Surrogate-model predictions

compound; theory; work per unit area to separate the interface into two free surfaces [J m-2]
B1 LiF(100)/cubic CaSe(100); ML-predicted r2SCAN+rVV10; 0.39